Rough figures, taken from calculations and perturbed at random.

At the approximate r²SCAN level, the upper-bound estimate of the three-dimensional migration energy barrier for migration of the Au interstitial in θ-aluminium oxide (C2/m, monoclinic, singly negative) (remark: In r2SCAN a form with the displaced host atom further from the guest, or the host further rearranged, lies up to 0.5 eV below the lowest compact form) is 3.28 eV.
If approximate r²SCAN is used for the Na–vacancy pair moving on the Be sublattice in wurtzite beryllia (P6_3mc, hexagonal, triply negative) (remark: The guest and the vacancy have formal charges of one sign, so they may repel, and be kept together only by the definition), the resulting upper-bound estimate of the three-dimensional migration energy barrier is about 1.9 eV.
For a system consisting of the S–vacancy pair moving on the Se sublattice in bulk 2H-tungsten(IV) selenide (P6_3/mmc, hexagonal, net charge 0), the approximate r²SCAN upper-bound estimate of the three-dimensional migration energy barrier is about 5.77 eV.
Using approximate r²SCAN, we find that the upper-bound estimate of the three-dimensional migration energy barrier for the Al–vacancy pair moving on the Ga sublattice in wurtzite gallium(III) nitride (P6_3mc, hexagonal, triply negative) is about 2.41 eV.
If approximate r²SCAN is used for migration of the Au interstitial in zircon-type hafnium orthosilicate (I4_1/amd, tetragonal, singly negative), the resulting upper-bound estimate of the three-dimensional migration energy barrier is 0.8 eV.
[approximate r²SCAN] The upper-bound estimate of the three-dimensional migration energy barrier for the In–vacancy pair moving on the La sublattice in hexagonal lanthanum(III) oxide (P-3m1, trigonal, triply negative) is 1.84 eV.
This section concerns the Si–vacancy pair moving on the Ge sublattice in rutile germanium oxide (P4_2/mnm, tetragonal, net charge -4), whose upper-bound estimate of the three-dimensional migration energy barrier in approximate r²SCAN is about 3.0 eV.
Density functional theory with approximate r²SCAN puts the upper-bound estimate of the three-dimensional migration energy barrier for the Sr–vacancy pair moving on the Ti sublattice in anatase titania (I4_1/amd, tetragonal, net charge -6) (remark: The guest and the vacancy have formal charges of one sign, so they may repel, and be kept together only by the definition) at 2.24 eV.
Within approximate r²SCAN, the upper-bound estimate of the three-dimensional migration energy barrier for migration of the Au interstitial in β-gallia (C2/m, monoclinic, singly positive) comes to 2.78 eV.
Question: For P migration by the interstitial mechanism in SnO2 (P42/mnm, rutile, charge +3) (remark: At the lowest form or the saddle a carrier is only weakly bound, and spreads over much of the supercell), what is the upper-bound estimate of the three-dimensional migration energy barrier in approximate r²SCAN? Answer: 2.2 eV.
Estimated upper-bound estimate of the three-dimensional migration energy barrier for migration of the Mn interstitial in ordered zincblende InGaAs2 (P-4m2, tetragonal, doubly positive, unpaired electrons: 5) (approximate r²SCAN): about 1.30 eV.
Method: approximate r²SCAN; property: upper-bound estimate of the (0 1 0) in-plane migration energy barrier; structure: Sn migration by the interstitial mechanism in HfO2 (Pca21, polar orthorhombic, charge +4) (remark: r2SCAN's barrier changed by +0.41 eV from the smaller supercell to the larger, so it may not be converged in the cell's size); value: 2.93 eV.
For reference, the approximate r²SCAN upper-bound estimate of the three-dimensional migration energy barrier for migration of the S interstitial in wurtzite beryllia (P6_3mc, hexagonal, doubly positive) is 0.82 eV.
As for Cr migration by the interstitial mechanism in La2O3 (P-3m1, hexagonal, charge +3, unpaired electrons: 3) (remark: The lowest form's or the saddle's largest moves, in the smaller cell and then in HSE06, add up to over 0.8 Å, so HSE06's value is less sure), the upper-bound estimate of the three-dimensional migration energy barrier with approximate r²SCAN comes out at 2.23 eV.
With approximate r²SCAN, the upper-bound estimate of the three-dimensional migration energy barrier for Li migration by the interstitial mechanism in ZnO (P63mc, wurtzite, charge +1) is about 0.38 eV.
Our approximate r²SCAN estimate of the upper-bound estimate of the three-dimensional migration energy barrier for Au migration by the interstitial mechanism in TiO2 (P42/mnm, rutile, charge +1) is about 0.8 eV.
The predicted upper-bound estimate of the three-dimensional migration energy barrier for migration of the Zn interstitial in θ-aluminium oxide (C2/m, monoclinic, doubly positive), using approximate r²SCAN, is 2.0 eV.
[approximate r²SCAN] The upper-bound estimate of the three-dimensional migration energy barrier for migration of the Hf interstitial in wurtzite zinc(II) oxide (P6_3mc, hexagonal, net charge +4) is 2.1 eV.
